crystal & space group & theory & transport spin polarisation [%] \\
\hline
IrCoFeGaSr₄O₁₂ & P-43m, #215 & ML-r2SCAN meta-GGA & -36 \\